Estimated by a model fitted to DFT

Compound & Theory & Remark & Work of separation [J m-2] \\
\hline
bcc Na(111)/orthorhombic W₂C(101) interface & ML-predicted r2SCAN+rVV10 & - & 1.6 \\
Fm-3m Co2MnSn(100) on I-42d CdSnAs2(100) & ML-predicted r2SCAN+rVV10 & this method failed a lab check: work of separation & 2.6 \\
Tl(0001)/rock salt-type TiC(110) interface & ML-predicted r2SCAN+rVV10 & this method has passed no lab check, and failed one on pairs that react & 1.8 \\
I4/mcm V5Si3(100) on Pm-3m ScAl3(100) & ML-predicted r2SCAN+rVV10 & - & 3.5 \\
α-MoB(001)/tetragonal TaP(001) interface & ML-predicted r2SCAN+rVV10 & - & 5 \\
orthorhombic Pd₃S(001)/fcc Pb(100) interface & ML-predicted r2SCAN+rVV10 & - & 2.3 \\
tetragonal CuAu(110)/orthorhombic W₂C(101) interface & ML-predicted r2SCAN+rVV10 & - & 3.7 \\
fluorite CaF₂(110)/PuBr3-type DyCl₃(010) interface & ML-predicted r2SCAN+rVV10 & - & 0.2 \\
hexagonal Tb(0001)/tetragonal TiH₂(112) interface & ML-predicted r2SCAN+rVV10 & - & 2.8 \\
I-42d CdSnP2(110) on R-3m NaInSe2(11-20) & ML-predicted r2SCAN+rVV10 & - & 1 \\
hexagonal Sr₃GaN₃(0001)/rhombohedral Bi₂GeTe₄(0001) interface & ML-predicted r2SCAN+rVV10 & - & 0.6 \\
fcc Al(111)/hexagonal ScB₂(112̄0) interface & ML-predicted r2SCAN+rVV10 & - & 3 \\
rhombohedral PdCoO₂(0001)/rhombohedral RbTmO₂(101̄4) interface & ML-predicted r2SCAN+rVV10 & this method failed a lab check: work of separation & 1.6 \\
B2 TiRe(100)/cubic BaF₂(110) interface & ML-predicted r2SCAN+rVV10 & this method failed a lab check: work of separation & 0.9 \\
R-3m RbHoO2(0001) on Pm-3m SrZrO3(110) & ML-predicted r2SCAN+rVV10 & - & 0.3 \\
Pnnm CrB4(101) on P4/nmm WO3(001) & ML-predicted r2SCAN+rVV10 & this method failed a lab check: work of separation & 1.5 \\